Estimated by a model fitted to DFT

monoclinic HfO2, Ca occupying one Hf site paired with a single As atom replacing O at nearest-neighbour distance
functional: ML-predicted HSE06
binding energy with the Fermi level at the host's own trapped hole's level: 1.42 eV